Estimates for ideal, clean interfaces

cubic PtSn2 (111) on a fcc silver (100) substrate was studied in ML-estimated r2SCAN+rVV10, where its work of separation per unit area equals 1.48 J m-2.
hexagonal Pt2Ge (10-10) on an orthorhombic sodium pentasulfide (011) substrate was studied in ML-estimated r2SCAN+rVV10 (remark: this method failed a lab check: work of separation), where its work of separation per unit area equals 1.04 J m-2.
hexagonal ZrNi3 (0001) on a cubic LaZn (100) substrate was studied in ML-estimated r2SCAN+rVV10, where its work of separation per unit area equals 3.1 J m-2.
Within ML-estimated r2SCAN+rVV10, cubic barium fluoride (111) on a cubic copper(I) iodide (111)B substrate is found to have a work of separation per unit area of 0.24 J m-2.
cubic silicon (110) on a cubic rubidium chloride (110) substrate was studied in ML-estimated r2SCAN+rVV10, where its work of separation per unit area equals 0.34 J m-2.
titanium disilicide (010) [Fddd] on a bcc lithium (111) substrate was studied in ML-estimated r2SCAN+rVV10, where its work of separation per unit area equals 2.02 J m-2.
Within ML-estimated r2SCAN+rVV10, cubic Cu3Au (111) on a rhombohedral In6WO12 (0001) substrate (remark: this method failed a lab check: work of separation) is found to have a work of separation per unit area of 1.1 J m-2.
P-3m1 Sc2C(0001) on Fm-3m CoSi2(111) was studied in ML-estimated r2SCAN+rVV10, where its work of separation per unit area equals 3.43 J m-2.